# Estimates from a network trained on simulations for possibly hypothetical materials (not first-principles results)

Mo2InTi2 (R-3m) was studied in ML-r2SCAN+rVV10, where its absolute DOS spin polarization at E_F equals 2.1 %.
SnC5OPbH4WBr (P-1) was studied in ML-r2SCAN+rVV10, where its cohesive energy with SOC equals 4.91 eV per atom.